Machine-learning estimates, not calculations

wurtzite GaN, lithium in an interstitial position neighboring a rhenium atom occupying a gallium lattice site
functional: surrogate DFT-HSE06
association energy for (Re_Ga–Li_i)^• formed from Re_Ga^× + Li_i^• (isolated defects minus complex): 0.24 eV

ZnSe [F-43m, #216], migration of the tantalum interstitial, zinc-blende, q = +2
functional: surrogate DFT-HSE06
migration barrier: 1.3 eV

rutile SnO2 [P42/mnm], N on O's site next to Si on Sn's site
functional: surrogate DFT-HSE06
remark: shallow levels aren't counted
(0/2+) level relative to the valence band maximum: 1.26 eV

monoclinic HfO2 [P21/c], Li on Hf's site next to Ti on Hf's site
functional: surrogate DFT-HSE06
remark: shallow levels aren't counted
(4−/3−) level relative to the valence band maximum: 4.62 eV

Si-I, cobalt in an interstitial position neighboring a selenium substitutional
functional: surrogate DFT-HSE06
remark: shallow levels aren't counted
(0/+) level relative to the valence band maximum: 1.02 eV

hexagonal BN, silicon atom occupying a boron lattice site neighboring a niobium atom occupying a boron lattice site
functional: ML-estimated DFT-HSE06
remark: shallow levels aren't counted
acceptor ionization energy (−/0): 3.83 eV

HfZrO4 [Pc], N on O's site next to Sb on Zr's site, an ordered alloy
functional: ML-estimated DFT-HSE06
remark: shallow levels aren't counted
(0/2+) level's depth below the conduction band minimum: 3.93 eV

zinc blende InP [F-43m, #216], selenium atom occupying a phosphorus lattice site neighboring a lithium atom occupying an indium lattice site
functional: ML-predicted DFT-HSE06
association energy for (Li_In–Se_P)^× formed from Li_In′ + Se_P^• (isolated defects minus complex): 0.74 eV

cubic GaP, manganese in an interstitial position neighboring a tellurium atom occupying a phosphorus lattice site
functional: estimated DFT-HSE06
association energy for neutral pair from neutral constituents (isolated defects minus complex): 0.51 eV

zincite (ZnO), strontium atom occupying a zinc lattice site neighboring a fluorine atom occupying an oxygen lattice site
functional: surrogate DFT-HSE06
association energy for neutral pair from neutral constituents (isolated defects minus complex): 0.28 eV

monoclinic Ga2O3, molybdenum atom occupying a gallium lattice site neighboring a carbon atom occupying an oxygen lattice site
functional: ML-estimated DFT-HSE06
remark: shallow levels aren't counted
(+/2+) level relative to the valence band maximum: 2.09 eV

CuAu-I ordered InGaAs2, indium-site vacancy neighboring an aluminum atom occupying a gallium lattice site, alloy with ordered site occupancy
functional: ML-DFT-HSE06
association energy for (Al_Ga–V_In)′ formed from Al_Ga^× + V_In′ (isolated defects minus complex): 0.07 eV